# A fitted model's guesses for real and hypothetical materials (not calculations)

formula & symmetry & system & method & remark & result \\
\hline
copper gallium sulfide (110) (I4̄2d) with a niobium pentoxide (100) (C2/c) overlayer & - & - & ML-r2SCAN+rVV10 with HSE06 band edges & - & ΔEv (Nb₂O₅ relative to CuGaS₂) -2.92 eV \\
Rb2AgRh3S6 & Pca21 & - & ML-DFT-r2SCAN & - & ΔEf -0.79 eV atom⁻¹ \\
Co₂FeAl(110) (Fm3̄m)/xenon(100) (Fm3̄m) & - & - & ML-r2SCAN+rVV10 & this method failed a lab check & work of separation W_sep 0.17 J/m^2 \\
(110)-oriented Cu₃PSe₃S surface & Pmn2₁, #31 & from the bulk band edges & ML-r2SCAN+rVV10 & - & ionization potential 4.74 eV \\